Estimates for ideal, clean interfaces

| compound | functional | remark | result |
|---|---|---|---|
| ZnF2(110) on a CdTe(100) substrate | ML-estimated r²SCAN+rVV10 | - | work of separation per unit area 0.4 J m⁻² |
| BN(110) (zinc blende type) covered by Al(111) | ML-estimated r²SCAN+rVV10 | this method failed its lab check | interface separation energy 1.11 J m⁻² |
| TiW(100) [bcc (100)] on a LaNi2(111) substrate | ML-estimated r²SCAN+rVV10 | - | work of separation per unit area 2.97 J m⁻² |
| P6/mmm LaGa2(0001) on Fd-3m LaRu2(100) | ML-estimated r²SCAN+rVV10 | - | work of separation per unit area 2.9 J m⁻² |
| Ti5Te4(110) on a CaGeN2(100) substrate | ML-estimated r²SCAN+rVV10 | this method failed a lab check: work of separation | work of separation per unit area 2.02 J m⁻² |
| Ir3Si(001) on a NaMgF3(010) substrate | ML-estimated r²SCAN+rVV10 | this method failed a lab check: work of separation | work of separation per unit area 0.83 J m⁻² |
| CoSi(100) on a CoGa3(100) substrate | ML-estimated r²SCAN+rVV10 | - | work of separation per unit area 2.8 J m⁻² |
| Mo5Si3(100) on a KAlF4(001) substrate | ML-estimated r²SCAN+rVV10 | this method failed a lab check: work of separation | work of separation per unit area 0.61 J m⁻² |